According to ML-HSE06, tetragonal TiAg₂K₂S₄ in #132 has a ΔH_f of -1.09 eV per atom.
At the ML-r²SCAN+rVV10 with HSE06 band edges level, a Cu₂ZnSiTe₄ (001) [I4̄2m]/Cs₂TeCl₆ (110) [Fm3̄m] junction shows a valence band step from Cs₂TeCl₆ to Cu₂ZnSiTe₄ of 2.66 eV.
At the ML-r²SCAN+rVV10 level, triclinic LiP₂WS₉ in #2 shows a ΔH_f of -0.48 eV per atom.
At the ML-r2SCAN level, orthorhombic Ir₃CeSi₂ (001) in #74 shows a work function of 3.64 eV.
At the ML-r2SCAN level, a TaIr contact to AlGaSb₂ (001) shows an interfacial energy of 0.94 J/m^2.
At the ML-r2SCAN level, Eu2PtCuN in P4/mmm shows a G-modulus of 42.5 GPa.
At the ML-r²SCAN and r²SCAN+rVV10 level, tetragonal ScHS in #109 shows a static dielectric constant κ of 16.8.
At the ML-r²SCAN+rVV10 with HSE06 band edges level, the Nb (100)/1L MoSe₂ contact (remark: this method failed a lab check) shows an n-type SBH of 0.76 eV.
At the ML-r2SCAN level, the (001) surface of Ho6CuAu2 in Fmmm shows a surface energy γ of 1.14 J/m^2.
According to ML-r²SCAN+rVV10, IrSi (011) [Pnma] on top of BaSe (100) [Fm3̄m] (remark: this method failed a lab check) has a work of separation of 0.90 J/m^2.
At the ML-r²SCAN+rVV10 with HSE06 band edges level, Li(110) on Pb-ended PbTiO3(100) (tetragonal perovskite structure) shows an n-type SBH of 0.52 eV.
At the ML-r2SCAN level, monoclinic AlMo₈V₂ in #12 shows a compression modulus of 234 GPa.
According to ML-r2SCAN, orthorhombic SnZn₂Pd₂RhY₃ in #38 has a ΔH_f of -0.82 eV per atom.
At the ML-r2SCAN level, ScHf3C4 in P2/c (remark: without LO-TO splitting) shows a highest-frequency Γ mode without LO–TO splitting of 672 cm⁻¹.
According to ML-r2SCAN, CoY5Te3O18 in C2/m has a compression modulus of 164 GPa.
At the ML-r²SCAN, quasi-harmonic to first order level, orthorhombic InTaAs₂O₉ in #63 shows a direction-averaged linear expansion coefficient α_L(300 K) computed with the r2SCAN functional of 3.6 ppm/K.